# Surrogate-model predictions for real and hypothetical materials (not calculations)

Q: What does ML-r2SCAN+rVV10 give for GaPO4 (0001) deposited on Li2O (111) (remark: this method failed a lab check)?
A: The work of separation is 2.04 J/m2.

Q: What does ML-r2SCAN+rVV10 give for CoAl2O4 (110) deposited on Ca2Al2O5 (010) (remark: this method failed a lab check)?
A: The work of separation is 3.29 J/m2.

Task: estimate the ML-r2SCAN+rVV10 result for In6S7 (001) deposited on RbNdSe2 (0001) (remark: this method failed a lab check).
Answer: work of separation 0.40 J/m2

Q: What does ML-r2SCAN+rVV10 give for Sr2Nb5O9 (001) deposited on Si2N2O (100) (remark: this method failed a lab check)?
A: The work of separation is 2.09 J/m2.

Task: estimate the ML-r2SCAN+rVV10 result for TaBO4 (110) deposited on CdZnTe2 (100) [zincblende (110)], lattice match 2 (remark: this method failed a lab check).
Answer: work of separation 0.34 J/m2

Task: estimate the ML-r2SCAN+rVV10 result for Sb2Se3 (100) deposited on InGaP2 (100) [zincblende (110)] (remark: this method failed a lab check).
Answer: work of separation 0.39 J/m2

Q: What does ML-r2SCAN+rVV10 give for ScAl3 (111) deposited on Bi4Si3O12 (110) (remark: this method failed a lab check)?
A: The work of separation is 1.61 J/m2.

Task: estimate the ML-r2SCAN+rVV10 result for I41/a SrZnF4(001) on Pnma LaAsTe(101) (remark: this method failed a lab check).
Answer: work of separation 0.80 J/m2

Q: What does ML-r2SCAN+rVV10 give for ScSe (100) deposited on RuGe (100) (remark: this method failed a lab check)?
A: The work of separation is 2.12 J/m2.

Q: What does ML-r2SCAN+rVV10 give for La2Pd2O5 (100) deposited on Ti5Si3 (10-10) (remark: this method failed a lab check)?
A: The work of separation is 4.26 J/m2.

Task: estimate the ML-r2SCAN+rVV10 result for CdF2 (110) deposited on Na2S (110), lattice match 2 (remark: this method failed a lab check).
Answer: work of separation 1.18 J/m2

Q: What does ML-r2SCAN+rVV10 give for Im-3m Li(110) on C2/m NbSb2(20-1) (remark: this method failed a lab check)?
A: The work of separation is 1.90 J/m2.